Estimates, from a fitted model

# ML-estimated Debye temperature θ_D [K]; ML-estimated modulus of elasticity [GPa]; ML-estimated shear modulus [GPa]
NbFePt2: 335 300 114
YbRh: 208 96 36.4
Ni$_{0.9}$Co$_{0.1}$S$_2$: 421 132 53
Mg$_{0.99}$Sc$_{0.01}$: 398 47.3 18.4
CaCu$_2$S$_2$Se$_2$Sn: 234 48.6 18.1
Ba$_2$OSi$_4$: 306 76 30.4
BaSe$_4$SnZn: 189 41.4 16.2
Al2NiTe4: 189 44.5 17.2
Zn$_2$Sb$_{0.97}$Sn$_{0.03}$: 200 48.4 18.1
GeRuZr: 402 256 99
AsGdPt: 235 124 47.1
Cs$_2$Se: 114 15.3 5.8
SnTe$_3$Zn: 172 36.0 13.9
Ni$_{0.49}$Au$_{0.51}$: 244 135 48.5
Se$_{0.99}$S$_{0.01}$O$_2$: 230 33.5 13.1
BaO$_8$V$_2$Yb: 363 104 39.0
CSiV$_2$Y: 492 227 89
Ga$_2$Os$_2$Pr: 248 136 50
Br$_3$Co: 147 23.3 8.9
NiY2O4: 443 183 71
Nb0.8Ni0.2: 313 162 56
Li$_{0.96}$Se$_{0.04}$ (No. 229): 307 10.0 4.39
Ga$_2$RhSe (No. 225): 258 103 40.0
Ag$_4$S$_3$: 170 34.9 12.9